compound & space group & theory & remark & top zone-centre optical mode [cm⁻¹] \\
\hline
orthorhombic NiGaRhO$_{4}$ & Imma & ML-r2SCAN+U & without LO-TO splitting & 677 \\